ML-r2SCAN predicts that a-CuTiGe (atomic ratio Cu:Ti:Ge = 36:10:54) (remark: a learned potential made the glass) has a gravimetric density of 6.66 g/cm^3.
ML-r2SCAN+rVV10 predicts that a-Al–Sr–O (33.7 at.% Al, 7.9 at.% Sr and 58.4 at.% O) (remark: a learned potential made the glass) has a gravimetric density of 3.35 g/cm^3.